Estimated by a model fitted to DFT

Pm-3m ErMg(100) on Cmcm ZrTe5(010) was studied in ML-r²SCAN+rVV10, where its work of separation equals 2.29 J/m². Within ML-r²SCAN+rVV10, Cmce KO(111) on a Fddd RuAl2(001) substrate is found to have a work of separation of 0.57 J/m². Within ML-r²SCAN+rVV10, Pm-3m SrHg(110) on P-3m1 MgCl2(0001) (remark: this method failed a lab check: work of separation) is found to have a work of separation of 0.25 J/m². Within ML-r²SCAN+rVV10, Fm-3m Ag(111) on a R-3m LaCuO2(01-12) substrate (remark: this method failed a lab check: work of separation) is found to have a work of separation of 0.85 J/m². Within ML-r²SCAN+rVV10, I4/mmm TiH2(112) on an Im-3m Li(100) substrate is found to have a work of separation of 1.31 J/m². P4/nmm CaHI(001) on an I4/mmm Ba2ZrO4(001) substrate was studied in ML-r²SCAN+rVV10, where its work of separation equals 0.28 J/m². R-3 Ba2BiSbO6(0001) on a R-3m Al4C3(0001) substrate was studied in ML-r²SCAN+rVV10, where its work of separation equals 0.73 J/m². I4/mmm NbPd3(101) on a Fm-3m Ar(100) substrate was studied in ML-r²SCAN+rVV10 (remark: this method failed a lab check: work of separation), where its work of separation equals 0.29 J/m². P63/mmc Sr(10-11) on Pm-3m Mg3NF3(100) was studied in ML-r²SCAN+rVV10 (remark: this method failed a lab check: work of separation), where its work of separation equals 0.56 J/m². Fm-3m KCl(100) on Immm RbO(001) was studied in ML-r²SCAN+rVV10, where its work of separation equals 0.16 J/m². Within ML-r²SCAN+rVV10, Pm-3m BaNbO3(100) on a P6/mmm YSi2(10-11) substrate is found to have a work of separation of 1.23 J/m². K(110) on BaO-ended BaSnO3(001) (cubic perovskite structure) was studied in ML-r²SCAN+rVV10 (remark: this method failed a lab check: a work of adhesion's change between two substrates), where its work of separation equals 0.52 J/m². Within ML-r²SCAN+rVV10, Fm-3m MgO(100) on an I-43m Ca4Al6O13(100) substrate is found to have a work of separation of 0.78 J/m². Fm-3m Rb2TeCl6(100) on a Pnma SrY2O4(001) substrate was studied in ML-r²SCAN+rVV10, where its work of separation equals 0.42 J/m². the CuPd(110)–GeO2(0001) (quartz structure) interface was studied in ML-r²SCAN+rVV10 (remark: this method failed a lab check: a work of adhesion's change between two substrates), where its work of separation equals 0.56 J/m². Pmmn Ag3Sn(001) on a Pm-3m YZn(100) substrate was studied in ML-r²SCAN+rVV10, where its work of separation equals 2.38 J/m². Within ML-r²SCAN+rVV10, Pnma PtSi(011) on a Pm-3m YPd3(111) substrate is found to have a work of separation of 2.99 J/m². Pmmn CuTe(001) on a Fm-3m NaF(100) substrate was studied in ML-r²SCAN+rVV10 (remark: this method failed a lab check: work of separation), where its work of separation equals 0.19 J/m². Within ML-r²SCAN+rVV10, I4/m Zr5Te4(110) on a Fddd TiSi2(111) substrate is found to have a work of separation of 1.13 J/m². Within ML-r²SCAN+rVV10, I4/mmm Gd2BiO2(103) on a P-6m2 MoC(10-10) substrate is found to have a work of separation of 1.84 J/m². Within ML-r²SCAN+rVV10, P63/mmc Pm(0001) on P6/mmm ZrB2(0001) is found to have a work of separation of 3.89 J/m². I4/mmm Y2BiO2(001) on I41/amd TaBO4(110) was studied in ML-r²SCAN+rVV10 (remark: this method failed a lab check: work of separation), where its work of separation equals 2.11 J/m². F-43m CuBr(110) on a Pnma SrTa2O6(001) substrate was studied in ML-r²SCAN+rVV10, where its work of separation equals 0.32 J/m². Fd-3m PrPt2(110) on a Fm-3m Pd(110) substrate was studied in ML-r²SCAN+rVV10, where its work of separation equals 3.98 J/m². Fd-3m HfMo2(111) on a Pm-3m YAg(111) substrate was studied in ML-r²SCAN+rVV10, where its work of separation equals 3.97 J/m². I-4 Ni3P(100) on a R-3m RbTbSe2(10-14) substrate was studied in ML-r²SCAN+rVV10 (remark: this method failed a lab check: work of separation), where its work of separation equals 1.34 J/m². Cmcm ScGe2(010) on a P63/mmc Mo2GaC(0001) substrate was studied in ML-r²SCAN+rVV10, where its work of separation equals 4.52 J/m². Within ML-r²SCAN+rVV10, Fm-3m Xe(111) on Pnma MoO3(100) is found to have a work of separation of 0.14 J/m². Within ML-r²SCAN+rVV10, Pmmn Ag3Sn(100) on a P-4m2 InGaAs2(100) [zincblende (110)] substrate (remark: this method failed a lab check: work of separation) is found to have a work of separation of 0.97 J/m². the Pb(111)–PbO(001) (litharge structure) interface was studied in ML-r²SCAN+rVV10 (remark: this method failed a lab check: a work of adhesion's change between two substrates), where its work of separation equals 0.4 J/m². Within ML-r²SCAN+rVV10, P63/mmc Ti3AlC2(0001) on a Fd-3m LaRh2(100) substrate is found to have a work of separation of 4.01 J/m². Pm-3m LaZn(100) on a Fd-3m CoAl2O4(100) substrate was studied in ML-r²SCAN+rVV10 (remark: this method failed a lab check: work of separation), where its work of separation equals 3.3 J/m².